A fitted model's guesses (not simulated directly).

Calculations on MgAl₂Te₂O₂ in No. 82 with ML-r2SCAN+rVV10 yield a hole effective mass of 0.94 m0.

Calculations on C₁₄H₁₃IN₂O₅ in No. 9 with ML-r2SCAN+rVV10 yield a hole effective mass of 9.3 m0.

With ML-r²SCAN, we obtain for CaY2Be2P4ON10 in P4bm a hole effective mass of 1.41 m0.

With ML-HSE06 with spin-orbit coupling where it matters, averaged at 300 K, over all directions, we obtain for Sn13Ge4 in Fd-3m a HSE06 mean hole effective mass mh* of 0.276 m0.

Calculations on ScAl₆FeO₁₂ in No. 146 with ML-r²SCAN yield a hole effective mass of 9.1 m0.

Calculations on LaBTe₂PdO₉ in No. 12 with ML-r²SCAN yield a hole effective mass of 7.2 m0.

With ML-r2SCAN+U, we obtain for Mg₃NiO₄ in No. 139 a hole effective mass of 1.90 m0.

Calculations on Pb₂SiS₄ in No. 62 with ML-r2SCAN+rVV10 yield a hole effective mass of 1.02 m0.

Calculations on Ba₅NbAs₅ in No. 57 with ML-r²SCAN yield a hole effective mass of 1.69 m0.

With ML-r2SCAN+U, we obtain for Ra₆Co₄MoWO₁₈ in No. 2 a hole effective mass of 7.8 m0.

Calculations on ErTaSe4 in C2/m with ML-r2SCAN+rVV10 yield a hole effective mass of 0.45 m0.

Calculations on Ra₂RhSbO₆ in No. 14 with ML-r²SCAN yield a hole effective mass of 4.0 m0.

With ML-r2SCAN+rVV10, we obtain for SrCa₂Ti₃SnSe₁₀ in No. 12 a hole effective mass of 0.81 m0.

With ML-r2SCAN+rVV10, we obtain for K4Mg3Cl10 in R-3m a hole effective mass of 3.5 m0.

With ML-r²SCAN, we obtain for Sb2PdO4 in P4/ncc a hole effective mass of 1.29 m0.

With ML-r²SCAN, we obtain for HgTeO₃ in No. 2 a hole effective mass of 2.06 m0.